Machine-learning estimates, not calculations

* monoclinic ZrO2 (P21/c), N interstitial adjacent to a vacant Zr site: surrogate HSE06 (remark: shallow levels aren't counted) energy of the -2/-3 transition above the valence band top 3.21 eV
* wurtzite AlN (P63mc), Al atom at an interstitial site paired with interstitial Li: estimated HSE06 (remark: shallow levels aren't counted) +4/+2 level relative to the VBM 2.86 eV
* bixbyite In2O3 (Ia-3), Sr occupying one In site paired with a single Y atom replacing In at nearest-neighbour distance: estimated HSE06 neutral binding energy 0.08 eV
* 3C-SiC, -4 state of Mg(Si) diffusing via V(Si): ML-estimated HSE06 migration barrier 3.87 eV
* Ge-I, Au on Ge's site next to interstitial Co: ML-predicted HSE06 stabilization energy of the pair in Au_Ge(-2) + Co_i(+1) → Au_Ge–Co_i(-1) 0.95 eV
* β-Ga2O3, Mo on Ga's site next to O on Ga's site: ML-HSE06 pair binding energy at total charge +2 0.54 eV
* α-Al2O3, Sn on Al's site next to a vacancy of Al: ML-estimated HSE06 (remark: shallow levels aren't counted) -2/-4 charge-state transition energy above the VBM 6.94 eV
* monoclinic HfO2, single Ni interstitial and substitutional Sc on the Hf site on neighbouring sites: ML-HSE06 binding energy (positive if they attract) (between neutral defects) 3.34 eV
* cubic diamond (C), Sn on C's site next to interstitial N: ML-HSE06 binding energy with the Fermi level at mid-gap 0.49 eV
* anatase titanium(IV) oxide (No. 141), Ta atom occupying a Ti lattice site paired with an interstitial vanadium atom: ML-HSE (remark: shallow levels aren't counted) (2+/+) double donor level above the valence band 3.34 eV
* HfZrO4 (Pc), Be on Zr's site next to Ta on Hf's site, an ordered alloy: ML-HSE06 (remark: shallow levels aren't counted) (-3/-5) level measured from the valence band maximum 5.36 eV
* hexagonal BN, F_i defect in the first coordination shell of N at a site normally held by B: ML-predicted HSE06 (remark: shallow levels aren't counted) ε(0/-1) above the valence band maximum 3.88 eV
* α-quartz SiO2, Li on the Si site next to a missing O atom: ML-predicted HSE06 (remark: shallow levels aren't counted) E(+1/-1) − E_VBM 2.63 eV
* diamond cubic Si (Fd-3m), N replacing a Si atom next to substitutional O on the Si sublattice: estimated HSE06 reaction energy gain for N_Si(0) + O_Si(0) → N_Si–O_Si(0) 2.67 eV
* zinc-blende GaAs, nearest-neighbor pair of interstitial lithium and fluorine replacing an arsenic atom: estimated HSE06 (remark: shallow levels aren't counted) transition level above valence band (+3/+1) 0.29 eV